# Estimates from a network trained on simulations for real and hypothetical materials

ML-r2SCAN predicts that ZrSn₈BiPd₃₀ (space group P4/mmm) has a states at Fermi level of 0.17 per eV per atom.
ML-r2SCAN+rVV10 and r2SCAN predicts that BiGaSe₃ (space group Ama2) has a hole polaron binding of 30 meV.